Machine-learning estimates, not calculations

P4/mbm Mo3B2(201) on Im-3m Fe(100); estimated r2SCAN+rVV10; W_sep 4.33 J m⁻²